Rough figures, taken from calculations and perturbed at random.

Here the metastable transition level (6+/5+) below E_c for the N_O–Sr_La pair in A-La2O3 (remark: N_O–Sr_La(+6) may not be converged) is given by approximate HSE as about 4.35 eV.
The transition level (0/2-) above E_v for the S_O–Si_Hf pair in baddeleyite-type HfO2 (remark: some electrons of S_O–Si_Hf(-2) may be the host's own; a level of S_O–Si_Hf may be missing), according to approximate HSE, is 5.16 eV.
This section concerns Li_i at the Ge/Si0.25Ge0.75(001) heterointerface (1.59×10¹⁴ atoms/cm²) (remark: the alloy is an ordered stand-in), whose partition energy ΔE (in Ge − in Si0.25Ge0.75) in approximate HSE is about 0.05 eV.
With the approximate r²SCAN functional, the E_seg (from bulk Ge) for Se in place of Ge or Si at the interface of Ge on Si(111) (1.95×10¹⁴ per cm²) works out to about -0.1 eV.
For the AlGaAs (37.5% Al)/In0.6875Al0.25Ga0.0625As heterojunction, strained to AlAs0.6875Sb0.3125 (110), we find the approximate HSE06 + spin-orbit coupling CBO (In0.6875Al0.25Ga0.0625As relative to Al0.375Ga0.625As) to be -0.08 eV.
When the La_Hf–La_Zr pair in HfZrO4 (Pc, monoclinic, alloy with ordered site occupancy) (remark: the host may rearrange around La_Hf–La_Zr(+1)) is treated with approximate HSE, the donor level (+/0) above E_v is about 0.97 eV.
The grain boundary segregation energy per defect obtained with approximate r²SCAN for a (20-21) grain boundary in ruthenium with oxygen replacing the host atom at the compressed site is -1.33 eV.
Going by approximate r²SCAN, the 2D migration barrier in the (0 0 1) plane for Ca_i diffusion in wurtzite GaN (+2 charge state) should be about 1.26 eV.
Approximate r²SCAN+rVV10 with HSE06 band edges | a vertical PtSeS/MoTeS heterostructure of monolayers | CBO (PtSeS relative to MoTeS) | 0.2 eV
The approximate HSE prediction for the E(dopant in AlAs) − E(dopant in GaAs) of B in place of Al or Ga at the interface of AlAs on GaAs(001) (1.56×10¹⁴ per cm²) is about 0.19 eV.
For a system consisting of B in place of Al or Ga at the interface of AlAs on GaAs(001) (1.56×10¹⁴ per cm²), the approximate r²SCAN energy to transfer the dopant from the AlAs interior to the interface is -0.2 eV.
For F_i at the In0.25Ga0.75N/GaN(0001) heterointerface (2.85×10¹⁴ atoms/cm²), the energy to transfer the dopant from the In0.25Ga0.75N interior to the interface at the approximate HSE level of theory is 0.09 eV.
The approximate HSE 3D migration barrier for Ar_i diffusion in rock salt MgO (neutral) is 0.36 eV.
For Ni alloyed with vanadium (T = 850 K), the GB segregation free energy at the approximate r²SCAN level of theory is about 0.12 eV.
The approximate r²SCAN+rVV10 with HSE06 band edges functional places the CBO (LaOBr relative to BiOBr) for a vertical LaOBr/BiOBr heterostructure of monolayers at about 2.15 eV.
For a system consisting of the Zn_Ga–V_Ga pair in monoclinic Ga2O3 (remark: Zn_Ga–v_Ga(-4) may not be converged; Zn_Ga–v_Ga can rearrange into a lower defect; v_Ga can rearrange into a lower defect), the approximate PBE0 association energy (positive = bound) for (Zn_Ga–V_Ga)^{4-} from Zn_Ga^{-} + V_Ga^{3-} is -0.73 eV.
